# Output of a DFT surrogate for possibly hypothetical materials (not first-principles results)

According to ML-r2SCAN, a (001)-oriented NiGe2 surface (Cmcm, No. 63) has an electron work function of 4.63 eV.
At the ML-r2SCAN+rVV10 with HSE06 band edges level, the 1L GeS/NiSi2(111) interface (remark: this method failed a lab check) shows an n-type Schottky barrier height of 1.12 eV.
At the ML-r2SCAN+rVV10 level, ordered MgTe0.75S0.25 (Pmm2, No. 25) shows an isotropic average of the lattice thermal conductivity tensor at 300 K without isotopic disorder (phonon Boltzmann equation, r2SCAN meta-GGA) of 8.6 W m⁻¹ K⁻¹.
According to ML-r2SCAN, Sr2Ca4Ag2Au (Fmmm, No. 69) has an estimated E_gap of 0.00 eV.